Estimates, from a fitted model

Columns: ML-estimated Young's modulus [GPa]; ML-estimated volume per atom [Å³]; ML-estimated hardness [gigapascals]; ML-estimated melting point [kelvin]; ML-estimated thermal conductivity k [W/(m K)]
Pd6Al5, 170 14.44 6.4 1700 44
Ta2.7Ni2Pb0.3 intermetallic, 230 15.16 9.5 1900 9
Be2FeN2, 290 8.10 10.9 1800 18
Yb1.86Al0.14Ge2O7, 170 12.51 10.2 2000 4.0
HfN5TaTiVY, 380 10.99 19.3 2600 10
La4PtS9Zn, 78 23.0 3.84 1700 1.1
Zr4ZnC3 (zirconium zinc carbide), 260 14.89 9.4 2400 20
NaFeNiIr intermetallic, 140 14.36 3.69 1300 22
Ti0.324Ni0.216Ta0.22V0.24C, 380 9.91 17.7 2300 16
Ti0.01V0.99C, 450 9.31 30.7 3000 41
NbNiAs (niobium nickel arsenide), 200 14.12 5.7 1700 5.0
Mo0.84V0.16C, 518 10.18 24.1 2700 33
C2SiZr3, 300 14.82 5.5 2700 28
cubic C5CrHfLuNbTi (Fm-3m, #225), 380 11.43 24.3 2700 11
CrNi2.82Ir0.18 intermetallic, 260 11.40 2.70 1600 21
C6La3N11, 80 14.08 5.3 1200 4.6
VCo intermetallic, 190 12.21 5.1 1800 37
Ti2AlC0.35N0.65, 290 13.22 4.94 2300 27
Mg2V0.95Ta0.05N3 (magnesium vanadium tantalum nitride), 160 12.04 9.0 1800 7.9
HfCr0.6Al1.4 intermetallic, 190 16.86 8.3 1800 5.4
Mn3Pd2 intermetallic, 150 14.97 3.70 1500 35
Br3Na7O2, 44 20.7 1.10 990 1.8
cubic Hf0.1Ta0.9C0.94 (hafnium tantalum carbide) (Fm-3m, #225), 507 11.21 21.1 3900 35
GeNd4S8, 80 23.0 4.00 1700 1.1